Neither calculated nor measured, every value below is a machine-learned model's estimate of what the named method would find. Some random noise has been added.

Result for the 1NN complex of a substitutional F atom with interstitial Ru in Si (Fd-3m), ML-predicted HSE06 level, neutral binding energy (referenced to the two isolated neutral defects, positive if pairing is favoured): about 2.86 eV.
The short answer is that the ML-predicted HSE06 binding energy (energy released when two neutral defects form a neutral pair) for germanium with Ag on a host lattice site sitting right next to a single Ni interstitial is 1.3 eV.
Checked the ML-predicted r2SCAN interfacial segregation energy for an interface between HfSn (relaxed from COD 2310242) and Si(001) containing substitutional N (remark: an idealized interface) and got about -2.8 eV.
The relaxed adhesion energy (work per area to split the interface, minimized over which surface keeps the impurity) obtained with ML-predicted r2SCAN+rVV10 for the TiN(001)/La-ended X1 oxyorthosilicate-type La2SiO5(010) junction incorporating 9.7e14 O atoms per square centimetre (remark: this method failed a lab check: a work of adhesion's change between two substrates) is 1.6 J/m².
The ML-predicted HSE06 functional places the pair dissociation energy (energy needed to split the neutral pair into isolated neutral defects) for a defect pair in monolayer MoS2 with P at a site normally held by S next to an added W atom on top of the layer at 1.04 eV.
In this work, the relaxed separation work (lower of the values for leaving the impurity on the film or on the substrate) for the Cu(001)-on-B-ended TaB2(0001) (aluminium diboride structure) interface carrying 5.3 N atoms per square nanometre (remark: this method has passed no lab check, and failed one on pairs that react) at the ML-predicted r2SCAN+rVV10 level is about 2.5 J/m2.
